{"formula": "PaCu26P5", "sg": "Cmcm", "xc": "ML-r²SCAN", "intrinsic resistivity at 300 K [micro-ohm cm]": 30}
{"formula": "La6Ag2As2S5", "sg": "Immm", "xc": "ML-PBEsol with spin–orbit coupling", "intrinsic resistivity at 300 K [micro-ohm cm]": 45}
{"formula": "TaNiRhIr", "sg": "Pmmm", "xc": "ML-r²SCAN", "intrinsic resistivity at 300 K [micro-ohm cm]": 15}
{"formula": "Hf3MnFe8", "sg": "Cm", "xc": "ML-r²SCAN", "intrinsic resistivity at 300 K [micro-ohm cm]": 37}
{"formula": "HfZn2Si2", "sg": "I4/mmm", "xc": "ML-r²SCAN", "intrinsic resistivity at 300 K [micro-ohm cm]": 23}
{"formula": "Mg2Pd3Cu2", "sg": "C2/m", "xc": "ML-r²SCAN", "intrinsic resistivity at 300 K [micro-ohm cm]": 4.3}
{"formula": "Sr4Pd2Au", "sg": "Cm", "xc": "ML-r²SCAN", "intrinsic resistivity at 300 K [micro-ohm cm]": 31}
{"formula": "Pt3ZnB", "sg": "R-3m", "xc": "ML-r²SCAN", "intrinsic resistivity at 300 K [micro-ohm cm]": 32}
{"formula": "CuSbSe", "sg": "Pmn21", "xc": "ML-GGA-PBEsol", "intrinsic resistivity at 300 K [micro-ohm cm]": 34}
{"formula": "SrIr3Si7", "sg": "R-3c", "xc": "ML-r²SCAN", "intrinsic resistivity at 300 K [micro-ohm cm]": 64}
{"formula": "W2Si", "sg": "R-3", "xc": "ML-r²SCAN", "intrinsic resistivity at 300 K [micro-ohm cm]": 62}
{"formula": "TiSi10NiSn4", "sg": "P1", "xc": "ML-r²SCAN", "intrinsic resistivity at 300 K [micro-ohm cm]": 63}
{"formula": "Zr4WN4", "sg": "I4/m", "xc": "ML-GGA-PBEsol", "intrinsic resistivity at 300 K [micro-ohm cm]": 31}
{"formula": "Pr2MnNbNi8", "sg": "R3", "xc": "ML-r²SCAN", "intrinsic resistivity at 300 K [micro-ohm cm]": 62}
{"formula": "Ta6Re6OsPd3Ru", "sg": "P4mm", "xc": "ML-r²SCAN", "intrinsic resistivity at 300 K [micro-ohm cm]": 22}
{"formula": "HfRuPo", "sg": "F-43m", "xc": "ML-r²SCAN", "intrinsic resistivity at 300 K [micro-ohm cm]": 46}
{"formula": "SrNi2", "sg": "Fd-3m", "xc": "ML-r²SCAN", "intrinsic resistivity at 300 K [micro-ohm cm]": 27}
{"formula": "Ho4Co3B8Ir9", "sg": "P-1", "xc": "ML-r²SCAN", "intrinsic resistivity at 300 K [micro-ohm cm]": 70}
{"formula": "CaIrZnSn", "sg": "Amm2", "xc": "ML-r²SCAN", "intrinsic resistivity at 300 K [micro-ohm cm]": 29}
{"formula": "Hf3Ti3NbSb", "sg": "P-3", "xc": "ML-r²SCAN", "intrinsic resistivity at 300 K [micro-ohm cm]": 143}
{"formula": "YbNiSn", "sg": "Pnma", "xc": "ML-r²SCAN", "intrinsic resistivity at 300 K [micro-ohm cm]": 27}
{"formula": "Hf2NbB6", "sg": "P6/mmm", "xc": "ML-GGA-PBEsol", "intrinsic resistivity at 300 K [micro-ohm cm]": 6}
{"formula": "ordered Mg0.75Zn0.25Au", "sg": "P4/mmm", "xc": "ML-r²SCAN", "intrinsic resistivity at 300 K [micro-ohm cm]": 7}
{"formula": "Sr7Mg7Ga7CoPt14", "sg": "Pmmm", "xc": "ML-r²SCAN", "intrinsic resistivity at 300 K [micro-ohm cm]": 31}